Neither calculated nor measured, every value below is a machine-learned model's estimate of what the named method would find. Some random noise has been added.

The E_bind (energy cost of separating the pair) for neutral pair from neutral constituents that ML-HSE06 hybrid DFT assigns to a substitutional vanadium atom neighboring a substitutional antimony atom in Ge is 0.51 eV.
The work of separation (relaxed, with the impurity staying on whichever surface gives the lower energy) for W(110) on rock salt-type TiC(001) with N at 0.67 monolayer coverage trapped beneath the film (remark: not checked against measurements), according to ML-r2SCAN meta-GGA, is 1.89 J/m².
Note on Au at an interstitial site placed at the ScIn₃-on-Si(001) interface (remark: an idealized interface): interface segregation energy (referenced to the dopant inside the semiconductor, negative if the best interface site attracts it) with ML-r2SCAN meta-GGA is -3.0 eV.
Within the ML-r2SCAN meta-GGA approximation, the relaxed adhesion energy (work per area to split the interface, minimized over which surface keeps the impurity) for Pd(001) deposited over 0.45 ML of O on wurtzite-type ZnO(10-10) (remark: not checked against measurements) takes the value about 0.58 J/m².
Evaluating the interfacial segregation energy for an interface between ZrGe₂ and Si(001) containing a single Hf interstitial (remark: an idealized interface) with ML-r2SCAN meta-GGA gives about -2.0 eV.
For the B3V complex in diamond-cubic germanium with interstitial H attached, the interstitial binding energy (relative to the existing neutral cluster and a distant neutral interstitial, positive if bound) expected from ML-HSE06 hybrid DFT is about 2.79 eV.
In ML-HSE06 hybrid DFT, the attachment energy (one extra neutral interstitial joining a neutral cluster, positive if bound) associated with a single Cr interstitial added to the Sn2V complex in diamond-cubic Ge is 2.2 eV.
Property: complex binding energy (neutral defects, isolated defects minus complex); system: interstitial Au next to interstitial Fe in BN (F-43m); ML-HSE06 hybrid DFT value: 3.2 eV.
For vanadium on Si's site next to interstitial C in α-quartz SiO2 (P3221), ML-HSE06 hybrid DFT gives the binding energy (positive if they attract) (between neutral defects) as 4.1 eV.
Note that the ML-r²SCAN+rVV10 work of separation after relaxation for an interface holding 2.3 atoms/nm² of N between Ag(111) and spinel-type MgAl₂O₄(001) (remark: this method failed a lab check: a work of adhesion's change between two substrates) is about 0.8 J/m².
The value we adopt for the ML-r2SCAN meta-GGA interfacial work of separation (both surfaces relaxed, impurity retained by the one that binds it more strongly) of an interface holding S impurities at 4.3e14 cm⁻² between Ir(111) and fluorite-type SrF₂(110) (remark: not checked against measurements) is 0.2 J/m².
We report the ML-HSE06 hybrid DFT binding energy of the complex for neutral defects (energy cost of separating the pair) for a Nb–Cd defect pair (Nb(i)–Cd(In)) in CuAu-I ordered InGaAs2 (an ordered alloy) as 1.6 eV.
Next is Ni at an interstitial site at the interface that Si(001) forms with Ca (remark: an idealized interface), where ML-r2SCAN meta-GGA puts the interface segregation energy at -1.2 eV.
This section concerns the Mo-Cl pair (Mo_Zr–Clᵢ) in baddeleyite (ZrO₂), whose binding energy of the complex (positive if bound) for neutral pair from neutral constituents in ML-HSE06 hybrid DFT is 1.8 eV.
With the ML-r2SCAN meta-GGA functional, the segregation energy (energy change on moving the dopant from inside the semiconductor to its most stable interface site) for the Sc_i defect where Nb₃Ge meets Si(001) (remark: an idealized interface) works out to about -3.0 eV.
Question: For the Ru(0001)/lithium niobate-type LiTaO₃(10-10) interface after the addition of 10.7 atoms/nm² of F (remark: not checked against measurements), what is the relaxed adhesion energy (work per area to split the interface, minimized over which surface keeps the impurity) in ML-r2SCAN meta-GGA? Answer: about 1.0 J/m².
